Estimates from a network trained on simulations for known or invented materials:

ML-r2SCAN run on film of ZrNi2Ga on 3C-SiC(100) finished: interfacial energy = 1.31 J/m²
ML-r2SCAN run on film of CoAl on diamond(100) finished: interfacial energy = 4.06 J/m²
ML-r2SCAN run on film of Sr5Ge3 on Ge(110) finished: interfacial energy = 0.24 J/m²
ML-r2SCAN run on film of ZrCu5 on BAs(110) finished: interfacial energy = 0.83 J/m²
ML-r2SCAN run on Sm on CdSe(0001) finished: interfacial energy = -3.04 J/m²
ML-r2SCAN run on film of Er3Si5 on AlSb(110) finished: interfacial energy = 0.26 J/m²
ML-r2SCAN run on film of In on InGaP2(001) finished: interfacial energy = 0.34 J/m²
ML-r2SCAN run on film of ZrCu5 on AlSb(001) finished: interfacial energy = 0.60 J/m²
ML-r2SCAN run on CoSn2 on Si(110), with segregated S finished: interfacial energy = 0.42 J/m²
ML-r2SCAN run on Y3Ge5 on 4H-SiC(000-1) finished: interfacial energy = 1.52 J/m²
ML-r2SCAN run on Pt2Ge on Si(110) finished: interfacial energy = -0.73 J/m²
ML-r2SCAN run on film of EuSi2 on Si(100), with Al segregated at the interface finished: interfacial energy = 1.08 J/m²
ML-r2SCAN run on film of Ta5Si3 on SiGe(110) finished: interfacial energy = 1.48 J/m²
ML-r2SCAN run on ZrGa2 on c-BN(110) finished: interfacial energy = 3.23 J/m²
ML-r2SCAN run on film of ScPd2Ga on c-BN(001) finished: interfacial energy = 3.44 J/m²
ML-r2SCAN run on film of TiGa3 on ZnTe(110) finished: interfacial energy = 1.10 J/m²
ML-r2SCAN run on film of Co on ZnO(0001) finished: interfacial energy = 2.49 J/m²
ML-r2SCAN run on film of TiTe on GaN(000-1) finished: interfacial energy = -0.86 J/m²
ML-r2SCAN run on film of Ti2Ga on AlN(0001) finished: interfacial energy = 1.79 J/m²
ML-r2SCAN run on film of ScCu on AlP(110) finished: interfacial energy = -0.57 J/m²
ML-r2SCAN run on film of Be on O-terminated diamond(110) finished: interfacial energy = -4.43 J/m²
ML-r2SCAN run on film of Al on H-terminated diamond(111) finished: interfacial energy = 0.11 J/m²
ML-r2SCAN run on film of IrSn2 on BAs(001) finished: interfacial energy = 0.89 J/m²
ML-r2SCAN run on film of ScIn3 on AlSb(110) finished: interfacial energy = 0.43 J/m²